Learned estimates of DFT results for possibly hypothetical materials (not first-principles results)

With ML-DFT (r2SCAN), we obtain for BaRu on amorphous ZrO2 (remark: a learned potential made the glass; this method failed a lab check) an effective work function of 3.6 eV. Calculations on orthorhombic radium thulium nitride (Ra₃Tm₃N₂) in Pmmm, no. 47 with ML-DFT (r2SCAN) yield a phonon-limited resistivity at 300 K of 53 μΩ cm. Calculations on orthorhombic barium oxide (Ba₁₅O₁₄) in Pmmm, no. 47 with ML-DFT (r2SCAN) yield a plasma frequency of 1.9 eV. Calculations on Se₄₂Ga₃₃S₂₅ glass with ML-r2SCAN with HSE06's shift (remark: a learned potential made the glass; this method failed a lab check) yield a predicted Tauc gap of 1.9 eV. Calculations on tetragonal Er-Rh-Ga compound ErRh₂Ga₂ in I4/mmm, no. 139 with ML-DFT (r2SCAN) yield a phonon-limited resistivity at 300 K of 19 μΩ cm. With ML-r2SCAN+rVV10, we obtain for Sn at infinite dilution in rhombohedral elemental bismuth in R-3m, no. 166 a heat of solution from its element of 0.2 eV. With ML-r2SCAN+rVV10, we obtain for Hf-terminated aluminium diboride-type HfB₂(0001) with a Pd(111) overlayer (remark: this method failed a lab check) a work of separation of 5.7 J/m². With ML-r2SCAN+rVV10, we obtain for tetragonal PbTiO₃(100) with a tetragonal AuBr(001) overlayer, coincidence cell 2 (remark: this method failed a lab check) a work of separation of 0.3 J/m². With ML-DFT (r2SCAN), we obtain for crystalline Nb₃SrN₄ on an Al₂O₃ substrate (remark: a learned potential made the glass; this method failed a lab check) an effective work function of 3.4 eV. Calculations on monolayer MoSSe (Se side down) on IrTe2 with ML-r2SCAN+rVV10 with HSE06 band edges (remark: this method failed a lab check) yield an electron barrier of 1.2 eV. With ML-r2SCAN with hybrid band edges, we obtain for 1L MoS₂ covered by Nd₀.₉In₀.₁O₁.₅ (remark: a learned potential made the glass; this method failed a lab check; 4f levels left out) an electron barrier of 3.2 eV. Calculations on orthorhombic Mg₂AlFeAg₄O₈ in Pmn2₁, no. 31 with ML-r2SCAN+U and HSE06 yield a static dielectric constant of 10. Calculations on rhombohedral K₅Ca₅Cd₂Sn₂Bi₄ in R3m, no. 160 with ML-hybrid DFT (HSE06) yield a predicted band gap of 0.0 eV. Calculations on the (001) surface plane of orthorhombic europium magnesium arsenide (EuMg₂As₂) in Pnnm, no. 58 with ML-DFT (r2SCAN) yield a work function of 2.8 eV. Calculations on tetragonal Sc-Ni-Cu compound ScNi₂Cu in P4/mmm, no. 123 with ML-DFT (r2SCAN) yield a shear modulus of 69 GPa. Calculations on the (101) surface plane of monoclinic Ti-Zn compound TiZn in P2₁/m, no. 11 with ML-DFT (r2SCAN) yield an adsorption energy of N by r2SCAN of -2.7 eV.